hexagonal WN(0001)/trigonal Ta<sub>2</sub>C(0001) interface
functional: ML-r²SCAN+rVV10
remark: this method failed a lab check
work of separation: 6.8 J/m²

amorphous B58Si42 oxynitride with 40% N
functional: ML-r²SCAN with HSE06's shift
remark: a learned potential made the glass; this method failed a lab check
predicted Tauc gap: 5.1 eV